1. In7Te10 (R32): ML-r2SCAN+rVV10 band gap pressure coefficient -1 meV/GPa
2. MgAs2O6 (P-31m): ML-r2SCAN+U band gap pressure coefficient 45 meV/GPa
3. Zn2LiBS4 (Pmc2_1): ML-r2SCAN band gap pressure coefficient 35 meV/GPa
4. TlAgTi2V2O10 (Pna21): ML-r2SCAN+U band gap pressure coefficient -43 meV/GPa
5. MgCaO2 (Pnma): ML-r2SCAN band gap pressure coefficient 38 meV/GPa
6. MoAlSrBaO6 (C2/c): ML-r2SCAN+U band gap pressure coefficient -8 meV/GPa
7. Ra2SrGd2Ti3O12 (C2/m): ML-r2SCAN band gap pressure coefficient 9 meV/GPa
8. KSH (P2_1/m): ML-r2SCAN band gap pressure coefficient 160 meV/GPa
9. C10H8F2O2 (P-1): ML-r2SCAN+rVV10 band gap pressure coefficient -83 meV/GPa
10. ZnCa3O4 (Cmmm): ML-r2SCAN band gap pressure coefficient 50 meV/GPa
11. Fe8O18B4 (Cm): ML-r2SCAN band gap pressure coefficient 2 meV/GPa
12. ZnBeS2 (Pna21): ML-r2SCAN band gap pressure coefficient -3 meV/GPa
13. VBiO3 (Immm): ML-r2SCAN band gap pressure coefficient -17 meV/GPa
14. Mo2SrBr8 (Immm): ML-r2SCAN+U band gap pressure coefficient -59 meV/GPa
15. Ag2InGaSe4 (P-1): ML-r2SCAN band gap pressure coefficient 36 meV/GPa
16. CoSr6N5 (P6_3/mcm): ML-r2SCAN band gap pressure coefficient -12 meV/GPa